Neural-network predictions for real and hypothetical materials:

When iridium disulfide (P-1, no. 2) is calculated with ML-r2SCAN+rVV10, the mean electron effective mass is 1.6 electron masses.
We ran ML-r2SCAN+rVV10, without spin-orbit coupling, over all directions on CsLaMgS3 (Cmcm, no. 63) and found that its mean electron effective mass is 0.7 electron masses.
We ran ML-r2SCAN+rVV10 on KTl2InCl6 (R-3, no. 148) and found that its mean electron effective mass is 1.1 electron masses.
We ran ML-r²SCAN on La2Ga4Tc3S10O5 (P-1, no. 2) and found that its mean electron effective mass is 9 electron masses.
We ran ML-r2SCAN+rVV10 on Rb2Tl2Ag2RuRhCl12 (P-3m1, no. 164) and found that its mean electron effective mass is 8 electron masses.
We ran ML-r2SCAN+rVV10 on KGaIBr3 (P1, no. 1) and found that its mean electron effective mass is 0.6 electron masses.
We ran ML-r²SCAN on Na2SnTeO6 (P21/c, no. 14) and found that its mean electron effective mass is 0.4 electron masses.
When Sr3La2UN6 (C2/m, no. 12) is calculated with ML-r²SCAN, the mean electron effective mass is 2.2 electron masses.
We ran ML-r2SCAN+U+rVV10 on Cs3TeO4Cl (P-43m) and found that its mean electron effective mass is 0.6 electron masses.
When AlCl2F (P63/m, no. 176) is calculated with ML-r²SCAN, the mean electron effective mass is 0.5 electron masses.
We ran ML-r²SCAN on Ag2CdSiTeSe3 (Cm, no. 8) and found that its mean electron effective mass is 0.13 electron masses.
We ran ML-r²SCAN on K2ZrBi2W3O15 (R-3m, no. 166) and found that its mean electron effective mass is 1.8 electron masses.
We ran ML-r2SCAN+rVV10 on Ag6Mg3P4S16 (Pc) and found that its mean electron effective mass is 0.8 electron masses.
When TiAsO4 (Pnma, no. 62) is calculated with ML-r²SCAN, the mean electron effective mass is 5 electron masses.
We ran ML-r2SCAN+U on Lu4Mn7Cr3Fe3O22 (P21) and found that its mean electron effective mass is 3 electron masses.
When RbKSe2 (P-62m, no. 189) is calculated with ML-r2SCAN+rVV10, the mean electron effective mass is 0.4 electron masses.
We ran ML-r2SCAN+rVV10 on CaAg2(CN)8·8H2O (P-1, no. 2) and found that its mean electron effective mass is 2.0 electron masses.
When K3NdAs2O6 (P-3m1, no. 164) is calculated with ML-r²SCAN, the mean electron effective mass is 1.3 electron masses.
When Sr3Np2U4Pb3O24 (P-1, no. 2) is calculated with ML-r²SCAN, the mean electron effective mass is 28 electron masses.
When TlCsMgF6 (P42nm) is calculated with ML-r²SCAN, the mean electron effective mass is 0.8 electron masses.
We ran ML-HSE06 with spin-orbit coupling where it matters, over all directions on AgTlSnS4 (P4122, no. 91) (carriers: both) and found that its mean electron effective mass is 0.17 electron masses.
When RbLi2AgO2 (Pnnm) is calculated with ML-r²SCAN, the mean electron effective mass is 1.0 electron masses.
We ran ML-r²SCAN on NaIrMoO4(SO4) (I-4, no. 82) and found that its mean electron effective mass is 1.8 electron masses.
We ran ML-r2SCAN+rVV10, without spin-orbit coupling, over all directions on lithium bromide (P63mc, no. 186) and found that its mean electron effective mass is 0.4 electron masses.